# Output of a DFT surrogate for real and hypothetical materials

| crystal | functional | remark | n-type SBH [eV] |
|---|---|---|---|
| Bi2TeO5(100) [Aem2] covered by VP(10-10) [P63/mmc] | ML-r²SCAN+rVV10 with HSE06 band edges | this method failed a lab check | 0.61 |
| Ba3Nb2O8(01-15) [R-3m] covered by La(100) [Fm-3m] | ML-r²SCAN+rVV10 with HSE06 band edges | this method failed a lab check | 0.90 |
| Cmcm ZrSi2(010) on P21/m TiS3(001) | ML-r²SCAN+rVV10 with HSE06 band edges | this method failed a lab check | 0.13 |
| Pmmn Ag3Sn(001) on Pmc21 AlInN2(010) [wurtzite (10-10)] | ML-r²SCAN+rVV10 with HSE06 band edges | this method failed a lab check | 0.84 |